Values estimated by a neural network (not calculations).

When the amorphous ZrN0.36O1.45/GaN insulator-semiconductor interface is calculated with ML-r²SCAN with hybrid band edges (remark: a learned potential made the glass; this method failed a lab check), the Ec(Zr1O1.45N0.36) - Ec(GaN) is 0.81 eV.

We ran ML-r²SCAN with hybrid band edges on the amorphous NbDyO4/4H-SiC insulator-semiconductor interface (remark: a learned potential made the glass; this method failed a lab check; 4f levels left out) and found that its Ec(NbDyO4) - Ec(4H-SiC) is -0.25 eV.

When the amorphous BaO/monolayer WSe2 insulator-semiconductor interface is calculated with ML-r²SCAN with hybrid band edges (remark: a learned potential made the glass; this method failed a lab check), the Ec(BaO) - Ec(WSe2) is 2.11 eV.

We ran ML-r²SCAN with hybrid band edges on the amorphous Nb0.9Be0.1O2.35/monolayer WS2 insulator-semiconductor interface (remark: a learned potential made the glass; this method failed a lab check) and found that its Ec(Nb0.9Be0.1O2.35) - Ec(WS2) is -0.03 eV.

We ran ML-r²SCAN with hybrid band edges on the amorphous Nb0.7Hf0.3O2.35/monolayer WS2 insulator-semiconductor interface (remark: a learned potential made the glass; this method failed a lab check) and found that its Ec(Nb0.7Hf0.3O2.35) - Ec(WS2) is 0.24 eV.

When the amorphous Zn0.6Al0.4O1.2/4H-SiC insulator-semiconductor interface is calculated with ML-r²SCAN with hybrid band edges (remark: a learned potential made the glass; this method failed a lab check), the Ec(Zn0.6Al0.4O1.2) - Ec(4H-SiC) is -0.80 eV.

We ran ML-r²SCAN with hybrid band edges on the amorphous ScN0.14O1.29/GaN insulator-semiconductor interface (remark: a learned potential made the glass; this method failed a lab check) and found that its Ec(Sc1O1.29N0.14) - Ec(GaN) is 1.50 eV.

When the amorphous Ge0.6B0.4O1.8/AlGaAs2 insulator-semiconductor interface is calculated with ML-r²SCAN with hybrid band edges (remark: a learned potential made the glass; this method failed a lab check), the Ec(Ge0.6B0.4O1.8) - Ec(AlGaAs2) is 1.08 eV.